ML-DFT-r2SCAN predicts that the (010) facet of Mg3BiAlO6 (#14) (from the bulk band edges) has a valence band maximum below the vacuum level of 4.85 eV.
ML-r²SCANh predicts that Sm2Sc6Ge2O15 (#143) (remark: without LO-TO splitting) has a highest optical phonon frequency at Γ of 775 1/cm.
ML-r²SCAN+rVV10 predicts that CsCaInBr6 (#15) has an E_form of -1.67 eV/atom.
ML-RPBE predicts that the (101) facet of PtNiAl2 (#63) has an Ead of H using RPBE of -0.26 eV.
ML-r²SCAN, quasi-harmonic to first order gives Ba7Sn(BO3)6 (#148) a mean linear thermal expansion coefficient at 300 K from r2SCAN of 11.2 ppm/K.
ML-DFT-r2SCAN gives PbDyCuSe3 (#62) an incompressibility of 53 GPa.
ML-r²SCAN+rVV10 predicts that RuB6H16 (#13) has a hole effective mass of 8.1 m0.
an ML model of a dielectric-dependent hybrid + SOC gives the interface of SrHfO3 with Ca0.5Pb0.5SnO3 grown on SrZr0.5Hf0.5O3(001) (remark: this method failed a lab check) a VBO (SrHfO3 − Ca0.5Pb0.5SnO3) of -1.08 eV.
ML-r²SCAN+rVV10 gives Mn3Se2 (#10) an estimated band gap of 0.58 eV.
ML-DFT-r2SCAN predicts that ordered Ba0.25Sr0.75Zn2Si2 (#22) has an ωp of 2.24 eV.
ML-r²SCAN+rVV10 predicts that V3SbO10 (#7) has an electron band mass of 1.69 m0.
ML-DFT-r2SCAN predicts that the (31-2) facet of SrLa8K7N16 (#2) has an electron work function of 1.98 eV.